Crystal & System & Theory & Dissolution energy from the elemental solute [eV] \\
\hline
beta-Co & isolated Mn impurity & ML-DFT (r2SCAN) & 0.11 \\
body-centered cubic Nb & isolated Ge impurity & ML-DFT (r2SCAN) & -1.02 \\